Crystal; Space group; System; Method; Remark; Result
Co2HoGe2; I4/mmm, #139; -; ML-DFT-r2SCAN; -; plasma frequency ω_p 3.53 eV
ZnAl2GeTe2; Pnma, #62; -; ML-r2SCAN+rVV10; -; κ_L (avg., isotopically pure, 300 K, r2SCAN-BTE) 10.7 W/mK
LaPb3/AlGaN2(0001) contact; -; -; ML-r2SCAN with HSE06 band edges; this method failed a lab check; E_c − E_F at the interface 1.64 eV
NpAgKS3; Cmcm, #63; -; ML-DFT-r2SCAN; -; hole effective mass 2.83 m₀
GaAs/InAlP (In fraction 0.375) heterojunction grown on GaAs0.125P0.875(001); -; -; ML-HSE06 + SOC; this method failed a lab check; VBO (GaAs relative to In0.375Al0.625P) 0.90 eV
amorphous SiO2/HfO2 with an oxide layer of 50% Nd and 50% C, at 3.6×10¹⁴ cations/cm²; -; -; ML-DFT-r2SCAN; "a learned potential made the glass; this method failed a lab check; the HfO2 is largely crystalline"; threshold-voltage change (ΔV_TH) -0.520 V
Li6La2Ta4GeO18; P4/mnc; (212) surface; ML-DFT-r2SCAN; -; E_vac − E_VBM 5.99 eV
germanium-arsenic-selenium glass (34 at.% Ge, 37 at.% As and 29 at.% Se); -; -; ML-r2SCAN+rVV10; a learned potential made the glass; density ρ 4.78 g/cc
Tl2NaK3I6; C2/m, #12; -; ML-r2SCAN+rVV10; -; estimated energy band gap 3.62 eV
AgAlCl4; I-4; (100) surface; ML-DFT-r2SCAN; -; E_vac − E_VBM 7.71 eV
NbBiS4; P-1, #2; Bi vacancy (V_Bi); an ML model of the study of a defect (r2SCAN, against HSE06's band edges); further charges may be stable; mid-gap defect formation energy in the most favourable chemical-potential limit 1.04 eV
Y dissolved in Pt at 800 K; -; -; ML-DFT-r2SCAN; -; free energy of grain boundary segregation -0.68 eV
Sc3BO6; R-3, #148; -; ML-r2SCAN0; -; electronic part of the relative permittivity (ε_el) 3.52
Sr2Mo(O2)4; P21/c; -; ML-G0W0 with spin-orbit coupling; -; estimated energy band gap 4.68 eV
gallium-germanium-tellurium glass (11 at.% Ga, 63 at.% Ge and 26 at.% Te); -; -; ML-r2SCAN+rVV10; a learned potential made the glass; density ρ 5.37 g/cc
Al3VO6; Cm; (100) surface; ML-r2SCAN+U; -; E_vac − E_VBM 4.89 eV